Machine-learning estimates, not calculations

Crystal	Symmetry	Case	Functional	Result
crystalline InGaZnO4, with Ga and Zn ordered in rows	-	single Ge atom replacing Zn directly beside interstitial F	surrogate HSE06	pair binding energy at total charge +1 0.78 eV
α-Al2O3	-	interstitial Cr paired with a N interstitial	ML-estimated HSE06	neutral complex dissociation energy 3.17 eV
monoclinic HfO2	P21/c	Ba in place of one Hf atom next to a N interstitial	ML-HSE06	binding energy of the complex formed via Ba_Hf(-2) + N_i(+1) → Ba_Hf–N_i(-1) 1.45 eV
4H-SiC	-	first-neighbour pair formed by Cl at a site normally held by C and the F-on-C substitution	ML-HSE06	binding energy (positive if they attract) (between neutral defects) 1.91 eV
silicon	-	interstitial Cl immediately neighbouring one Pd atom in place of a host Si atom	ML-predicted HSE06	reaction energy gain for Pd_Si(-1) + Cl_i(0) → Pd_Si–Cl_i(-1) 1.34 eV
α-quartz SiO2	P3221	nearest-neighbor pair of a Lu atom occupying a Si site and Be at a Si site	ML-estimated HSE06	binding energy associated with Be_Si(0) + Lu_Si(0) → Be_Si–Lu_Si(0) 2.61 eV
monoclinic Ga2O3	-	nearest-neighbor pair of substitutional lutetium on the gallium sublattice and fluorine at an oxygen site	surrogate HSE06	binding energy when E_F lies at the conduction band's bottom 0.11 eV
Hf0.5Zr0.5O2 in hafnia's polar orthorhombic form, with Hf and Zr in alternate (001) planes	-	iron substituting for zirconium paired with gallium in place of one hafnium atom	estimated HSE06	complex binding energy, Fe_Zr(+1) + Ga_Hf(+1) → Fe_Zr–Ga_Hf(+2) 0.25 eV
rhombohedral LaAlO3	-	Ca_Al substitution paired with Mo on the La site	estimated HSE06	binding energy for Ca_Al(-1) + Mo_La(0) → Ca_Al–Mo_La(-1) 0.4 eV